Estimated by a model fitted to DFT

monoclinic HfO2, H_i–Li_i by ML-estimated HSE → binding energy (positive if they attract) (between neutral defects) 3.36 eV
3C-SiC [#216], Si-vacancy-assisted migration of Si-site Zr, q=+1 by ML-predicted r²SCAN → migration barrier 5.85 eV
alpha-Al2O3, Si_O–Ti_Al by estimated HSE → binding energy (positive if they attract) (Si_O(+6) + Ti_Al(+1) → Si_O–Ti_Al(+7)) -2.01 eV